ML estimates for real and hypothetical materials (not first-principles results)

ML-r2SCAN run on HgAl4P4Se [#160] finished: magnitude of the hydrostatic piezoelectric coefficient dh = 0.49 pC/N